These calculated values have been blurred a little, so none is exact

Within approximate HSE06, the first-neighbour pair formed by a single N atom replacing O and the Lu_Hf substitutional defect in monoclinic HfO2 (remark: the host may rearrange around Lu_Hf–N_O(+3); the host may rearrange around Lu_Hf–N_O(+2)) is found to have a +3/+2 level, VBM-referenced of 1.2 eV.
Within approximate HSE06, one C atom in place of a host Ga atom directly beside Li occupying one Ga site in wurtzite GaN (space group P63mc) is found to have a 0/-1 level relative to the VBM of 1.51 eV.
Within approximate HSE06, the C_O-Mg_Al pair in α-Al2O3 (remark: the host may rearrange around C_O–Mg_Al(+3)) is found to have a thermodynamic +3/+2 level above the valence band of 1.52 eV.
The nearest-neighbour pair of an empty Ga lattice site and Al occupying one Ga site in β-Ga2O3 was studied in approximate HSE06 (remark: the host may rearrange around Al_Ga–v_Ga(-2); Al_Ga–v_Ga can rearrange into a lower defect), where its transition level above valence band (-1/-2) equals 2.4 eV.
A complex of B on the C site and Be substituting for Si in 4H-SiC was studied in approximate HSE06 (remark: B_C–Be_Si(+2) can rearrange into a lower defect; B_C–Be_Si(+2) has rearranged away from the named sites; B_C–Be_Si can rearrange into a lower defect), where its transition level for +2/-1 relative to the VBM equals 0.5 eV.